## CsAsSe2(010) slab (P21/c), from the bulk band edges
ML-r2SCAN+rVV10 results
ionization potential: 4.4 eV

## TlScW2O8(0001) slab (P-3m1), from the bulk band edges
ML-r2SCAN+U results
ionization potential: 7.4 eV

## Ra4Sr8Ir2Pb2O13(1-10) slab (P-1), from the bulk band edges
ML-r2SCAN results
ionization potential: 2.5 eV

## La2Pd2SiO9 (C2/m), (11-2) surface, from the bulk band edges
ML-HSE06 results
ionization potential: 6.9 eV